Surrogate-model predictions

A nearest-neighbor pair of N in place of one Si atom and Ga at a Si site in 4H-SiC was studied in surrogate HSE06, where its binding energy of the 0 complex equals 0.74 eV.
Within estimated r2SCAN, Sn_Ta + V_Ta complex in WC-type TaN is found to have a diffusion barrier of 3.5 eV.
Within ML-HSE06, As on the O site paired with a O vacancy in charge state +1 in ZnO (wurtzite) is found to have an activation energy for migration of 1.97 eV.
A complex of an Ag_Al substitution and carbon on the oxygen site in α-Al2O3 was studied in ML-estimated HSE06, where its binding energy (positive if they attract) (Ag_Al(-2) + C_O(+2) → Ag_Al–C_O(0)) equals 3.36 eV.
Within ML-HSE06, Mo_i carrying total charge +1 in zinc-blende CdTe is found to have a rate-limiting migration barrier of 0.82 eV.
Fe migration by the interstitial mechanism in MgO (Fm-3m) (rock-salt, charge +3) was studied in ML-r2SCAN, where its hopping barrier for long-range diffusion equals 0.84 eV.
Within ML-estimated HSE06, a single Al atom replacing Hf in the first coordination shell of one As atom in place of a host O atom in HfO2 (Pca21) is found to have an energy gain upon Al_Hf(-1) + As_O(0) → Al_Hf–As_O(-1) of 1.02 eV.
A nearest-neighbor pair of Y replacing a Si atom and an Al_Si substitution in diamond cubic Si (Fd-3m) was studied in ML-estimated HSE06, where its complex binding energy for total charge 0 equals 1.16 eV.
The S monovacancy next to the Be_Mo substitutional defect in 2H-MoS2 was studied in ML-predicted HSE06, where its energy gain upon Be_Mo(0) + v_S(0) → Be_Mo–v_S(0) equals 1.69 eV.
Within ML-predicted r2SCAN, vacancy-mediated As_Ag (V_Ag partner) in fcc Ag is found to have a diffusion barrier of 0.53 eV.
Within ML-estimated HSE06, an empty O lattice site immediately neighbouring the Zn_Si substitutional defect in α-quartz SiO2 (P3221) (remark: shallow levels aren't counted) is found to have a +2/+1 level relative to the VBM of 0.19 eV.
Within ML-HSE06, the first-neighbour pair formed by the Be interstitial and one As atom in place of a host N atom in wurtzite AlN is found to have a pair binding energy for a Fermi level at the valence band's top of -1.62 eV.
Within ML-estimated HSE06, F on As's site next to Sr on Ga's site in zinc-blende GaAs (F-43m) (remark: shallow levels aren't counted) is found to have a E(+1/-1) − E_VBM of 0.96 eV.
The nearest-neighbour configuration of Ni at an interstitial site and a single As atom replacing O in β-Ga2O3 was studied in ML-estimated HSE06 (remark: shallow levels aren't counted), where its +5/+3 thermodynamic level below the CBM equals 3.05 eV.
Within estimated r2SCAN, Co_int, q = +2 in GaP (zinc-blende) is found to have a migration barrier of 0.75 eV.
Interstitial N atoms in the +2 charge state in SnO2 (P42/mnm) (rutile) was studied in surrogate r2SCAN, where its hopping barrier for long-range diffusion equals 1.14 eV.